A neutral oxygen vacancy (VO) in BaFeO3 in Cmcm, orthorhombic (O-rich) was studied in ML-r2SCAN, where its formation energy E_f equals 1.50 eV. the SnSe(100) (Pnma)/Ba2ZnO3(001) (C2/c) interface was studied in ML-r2SCAN+rVV10 with HSE06 band edges, where its valence band step from Ba2ZnO3 to SnSe equals 2.28 eV.